Estimates, from a fitted model

# ML-estimated dielectric constant; ML-estimated linear thermal expansion coefficient [10⁻⁶/K]; ML-estimated fundamental gap [electron volts]
Al₀.₀₂Ga₀.₉₈P 11 5.0 2.3
BeFe₀.₅Al₀.₅SiO₅H 7.2 5.4 3.5
LuWO₄Br 10 8.9 3.6
Cu₃Si₂W₆O₂₅ 16 6.9 2.4
indium(II) oxide 11 8.9 1.7
PrGaAsBrO₅ 11 10.5 4.2
LuSbO4 (P2/c) 13 7.3 4.3
sodium tetrasilicate 7.0 10.2 7.2
NiCl 6.6 23.7 1.7
Sr₂LaSbO₆ 18 9.0 4.0
Li3Tb0.038TaB0.038O4.115 16 18.9 4.9
K4Na2TiGe4O13 9 14.8 4.2
NiAs₂S₄ 14 16.9 1.3
CaCl0.05Se0.95O4H2 7.7 20.9 5.1
NaLiMoO4 6.1 23.1 4.4
Sr₂Ti(GeO₄)₂ 21 9.0 4.3
Eu6Zn2Sb4Cl6O15 12 10.1 2.6
Zn₂B₂O₅ 7.2 7.5 4.4
O₆Sr₂VYb 19 7.9 3.4
K4W5S17 10 25.7 2.0
Ir₀.₃Cr₀.₇O₂ 19 6.3 0.47
Nd₂MgSnO₆ 18 8.9 4.8
Tl₁₅Nb₂P₃Se₁₇ 24 23.3 1.4
BaSb₂Bi₂O₉ 35 9.6 3.0
BaZr₀.₀₅Te₀.₉₅O₃ 13 15.1 3.5
BaAs₂O₄ 9 17.7 3.9
NaSb₂Br₇ 17 32.8 2.8
Lu3Fe2N5 21 9.1 0.8
TiGePbO6 32 6.2 2.7
Ce₂SnO₄ 24 11.0 2.2
orthorhombic CaCo₄O₆ (#63) 14 12.0 1.3
CeZrTaO₆ 31 6.8 2.8